Estimated by a model fitted to DFT

{"compound": "diamond cubic Si", "space_group": "Fd-3m", "system": "Na_{i}–F_{i} center", "method": "ML-predicted HSE06", "remark": "shallow levels aren't counted", "charge-state transition level (+2/0) referenced to the VBM [eV]": 0.32}
{"compound": "HfZrO4", "space_group": "Pc", "system": "Al on Zr's site next to Zn on Hf's site, an ordered alloy", "method": "surrogate HSE06", "remark": "shallow levels aren't counted", "charge-state transition level (−1/−3) referenced to the VBM [eV]": 1.67}
{"compound": "baddeleyite-type HfO2", "system": "N_{i}–Lu_{Hf} center", "method": "ML-predicted HSE06", "remark": "shallow levels aren't counted", "charge-state transition level (−2/−4) referenced to the VBM [eV]": 3.92}
{"compound": "cubic diamond (C)", "system": "Fe_{i}–Ge_{C} center", "method": "ML-HSE06", "remark": "shallow levels aren't counted", "charge-state transition level (0/−1) referenced to the VBM [eV]": 4.38}
{"compound": "4H-SiC", "space_group": "P63mc", "system": "pair made of a chromium interstitial defect and a vanadium-for-silicon substitution", "method": "ML-predicted HSE06", "remark": "shallow levels aren't counted", "charge-state transition level (0/−1) referenced to the VBM [eV]": 2.83}
{"compound": "alpha-quartz SiO2", "system": "Sr_{Si}–Hf_{Si} center", "method": "surrogate HSE06", "remark": "shallow levels aren't counted", "charge-state transition level (0/−1) referenced to the VBM [eV]": 2.95}
{"compound": "rutile SnO2", "space_group": "P42/mnm", "system": "Ga on Sn's site next to Re on Sn's site", "method": "ML-HSE06", "remark": "shallow levels aren't counted", "charge-state transition level (+1/0) referenced to the VBM [eV]": 2.74}
{"compound": "beta-Ga2O3", "space_group": "C2/m", "system": "O_{i}–Li_{Ga} center", "method": "ML-estimated HSE06", "remark": "shallow levels aren't counted", "charge-state transition level (−1/−2) referenced to the VBM [eV]": 2.6}
{"compound": "α-BeO", "system": "P_{O}–As_{Be} center", "method": "surrogate HSE06", "remark": "shallow levels aren't counted", "charge-state transition level (+4/+3) referenced to the VBM [eV]": 0.55}
{"compound": "θ-Al2O3", "space_group": "C2/m", "system": "As on O's site next to Mg on Al's site", "method": "surrogate HSE06", "remark": "shallow levels aren't counted", "charge-state transition level (+2/+1) referenced to the VBM [eV]": 1.82}
{"compound": "zinc-blende AlAs", "system": "Te_{As}–Nb_{Al} center", "method": "ML-estimated HSE06", "remark": "shallow levels aren't counted", "charge-state transition level (+1/0) referenced to the VBM [eV]": 1.7}